Estimates, from a fitted model

For each compound: ML-estimated band gap [eV]; ML-estimated incompressibility [GPa]; ML-estimated characteristic Debye temperature [K]; ML-estimated formation enthalpy [eV/at.]; ML-estimated atomic volume [Å³]
As2Se5Sr2 (P21) = 1.52, 32, 210, -1.09, 27.2
Ag2ZnGeTe4 = 0.80, 42, 180, -0.21, 29.6
KHoSe2 = 3.17, 40, 240, -1.99, 28.5
YMnSe3.2S0.8 = 1.15, 51, 230, -1.24, 23.1
CsH3(SO3)2 = 6.60, 14, 220, -1.34, 14.54
SCl1.8F4.2 = 5.88, 5.9, 140, -1.30, 18.20
Al0.29La0.71N = 2.34, 120, 400, -1.59, 15.61
Gd0.2Yb0.8H5Ge2O8 = 4.19, 65, 400, -1.88, 10.48